Surrogate-model predictions for real and hypothetical materials:

ML-r²SCAN+rVV10 gives Fd-3m TiW(110) [bcc (110)] on Fm-3m KI(100), fit 2 (remark: this method failed a lab check) an interfacial work of separation of 0.58 J/m^2.
ML-DFT-r2SCAN predicts that the (10-12) surface of Ta3NbAl2 (space group P-3m1) has an OH adsorption energy using the regularized-restored SCAN (r²SCAN) functional of -2.12 eV.
ML-r²SCAN with HSE06 band edges predicts that a native indium interstitial in indium fluoride (InF₃) (space group P3̄c1) (remark: further charges may be stable) has a donor level (+1/0) above E_v of 5.98 eV.
ML-DFT-HSE06 predicts that Ag₂₄CO₃₂SV₆ (space group R3) has a formation energy of -1.00 eV atom⁻¹.
ML-DFT-HSE06 predicts that a (011̄1) slab of HfIn₂O₅ (space group P3̄m1) (from the bulk band edges) has an ionization energy of 7.49 eV.
ML-r²SCAN with HSE06 band edges predicts that substitutional magnesium on the arsenic site in AsPSe₃ (space group P2₁/c) (at the chemical potential limit most favorable to the defect) (remark: further charges may be stable) has an E_form (E_F at midgap) of 1.01 eV.
ML-DFT-r2SCAN gives a single tin impurity atom in zirconium (Zr) (space group P6₃/mmc) a solution energy referenced to the solute's elemental chemical potential of -1.29 eV.
ML-r²SCAN+rVV10 predicts that amorphous 52.9Nb₂O₅-34.7SiO₂-12.4Al₂O₃ (mol%) (remark: a learned potential made the glass) has an E of 66 GPa.
ML-DFT-r2SCAN gives a (0 0 1) slab of Ag₆O₁₉Sb₂W₃Zr₂ (space group Fddd) an ionization energy of 5.53 eV.
ML-DFT-r2SCAN predicts that BrC₃F₂Y₃ (space group C2/m) has an estimated E_g of 0.00 eV.
ML-DFT-r2SCAN gives the (01-12) surface of Sr9Ba3O2 (space group P-3m1) an E_surf of 0.35 J/m^2.
ML-r²SCAN+rVV10 predicts that AlSb(110) [F4̄3m]/Na₂PtO₂(011) [Immm] (remark: this method failed a lab check) has an interfacial work of separation of 0.39 J/m^2.